Rough figures, taken from calculations and perturbed at random.

For the (0/2−) defect level above the top of the valence band of an aluminum–yttrium defect pair (Al_Zr–Y_Zr) in ordered Hf0.5Zr0.5O2 (Pc, No. 7, an ordered alloy), approximate PBE0 yields about 1.9 eV.
The approximate hybrid DFT (HSE06) number for the (+/0) defect level above the top of the valence band of Ga on As's site next to O on As's site in zinc-blende GaAs (F-43m) is -0.2 eV.
For a system consisting of F on O's site next to interstitial O in cubic Y2O3 (Ia-3) (remark: the host may rearrange around F_O–O_i(+2); the host may rearrange around F_O–O_i(+1)), the approximate hybrid DFT (HSE06) (2+/+) defect level above the top of the valence band is 0.17 eV.
In the case of a lanthanum–hydrogen defect pair (La_Al–H_i) in alpha-aluminum oxide, the (+/−) defect level above the top of the valence band from approximate DFT (r2SCAN) is 4.60 eV.
Approximate DFT (r2SCAN) | a lithium–sodium defect pair (Li_Mg–Na_Mg) in magnesia (Fm-3m, No. 225) | (−/2−) defect level above the top of the valence band | about 0.3 eV
The table lists the approximate PBE0 (0/−) defect level above the top of the valence band for a silicon–hydrogen defect pair (Si_Al–H_i) in α-aluminum oxide (R-3c, No. 167) as 6.87 eV.
We report the approximate DFT (r2SCAN) (0/−) defect level above the top of the valence band for C on Si's site next to interstitial H in 4H-SiC (P63mc) as about 2.4 eV.
Density functional theory with approximate hybrid DFT (HSE06) puts the (+/0) defect level above the top of the valence band for Ca on Y's site next to a vacancy of O in cubic Y2O3 (Ia-3) at about 3.62 eV.
What does approximate hybrid DFT (HSE06) give for the (+/0) defect level above the top of the valence band of Ca on Al's site next to Hf on Al's site in wurtzite AlN (P63mc)? 0.3 eV.
The (3+/2+) defect level above the top of the valence band obtained with approximate DFT (r2SCAN) for F on O's site next to a vacancy of O in cubic Sc2O3 (Ia-3) is about 2.20 eV.
The approximate PBE0 prediction for the (+/−) defect level above the top of the valence band of a barium–lithium defect pair (Ba_Hf–Li_i) in monoclinic hafnia (remark: the host may rearrange around Ba_Hf–Li_i(+1)) is about 1.5 eV.
What does approximate hybrid DFT (HSE06) give for the (2+/+) defect level above the top of the valence band of an aluminum–oxygen defect pair (Al_La–O_i) in hexagonal lanthana (remark: the host may rearrange around Al_La–O_i(+2))? about 0.9 eV.
The approximate hybrid DFT (HSE06) number for the (0/−) defect level above the top of the valence band of Zr on Hf's site next to Zr on Hf's site in HfO2 (Pca21) is about 5.6 eV.
Approximate PBE0 (0/−) defect level above the top of the valence band for C on N's site next to C on N's site in h-BN (P63/mmc): 2.5 eV.
For a system consisting of an arsenic–arsenic defect pair (As_Te–As_Te) in sphalerite-type cadmium telluride (remark: a lower state of As_Te–As_Te(-1) may be missing), the approximate DFT (r2SCAN) (−/2−) defect level above the top of the valence band is about 0.26 eV.
